Machine-learning estimates, not calculations

surrogate r2SCAN+rVV10 gives orthorhombic yttrium monosilicide (001)/cubic tantalum nitride (100) a separation work of 1.68 J/m2.
surrogate r2SCAN+rVV10 gives trigonal Hf2N2S(01-11)/cubic carbon(100) a separation work of 2.3 J/m2.
surrogate r2SCAN+rVV10 gives NiAs-type rhodium monotelluride (10-10)/cubic magnesium germanide (110) (remark: this method failed a lab check: work of separation) a separation work of 1.03 J/m2.
surrogate r2SCAN+rVV10 gives orthorhombic lead chloride (001)/tetragonal bismuth oxytelluride (101) a separation work of 0.31 J/m2.
surrogate r2SCAN+rVV10 gives cubic YPt3(110)/orthorhombic Sr2SnS4(010) (remark: this method failed a lab check: work of separation) a separation work of 1.67 J/m2.
surrogate r2SCAN+rVV10 predicts that hexagonal BaAg5(0001)/trigonal MgBe2N2(0001) (remark: this method failed a lab check: work of separation) has a separation work of 0.93 J/m2.
surrogate r2SCAN+rVV10 predicts that β-BeO2H2(011)/tetragonal strontium disulfide (001) has a separation work of 0.56 J/m2.
surrogate r2SCAN+rVV10 gives bcc molybdenum(110)/orthorhombic Pb2OClF(111) (remark: this method failed a lab check: work of separation) a separation work of 1.56 J/m2.